{"formula": "cesium lutetium neptunium sulfide (Cs2Lu2NpS6)", "sg": "C2/m", "xc": "ML-r²SCAN+rVV10", "average electron effective mass [m₀]": 6.7}
{"formula": "Mo0.74Ti0.15Ta0.11 metallic glass", "xc": "ML-r2SCAN meta-GGA", "remark": "a learned potential made the glass", "formation energy [eV per atom]": 0.23}
{"formula": "Sb2Cl4", "sg": "P21/c", "case": "(11-3) surface", "xc": "ML-r²SCAN+rVV10", "surface energy per unit area [J/m²]": 0.14}
{"formula": "H4Mg7O24P3V3", "sg": "P1", "xc": "ML-r2SCAN meta-GGA", "hole eff. mass [m₀]": 23.3}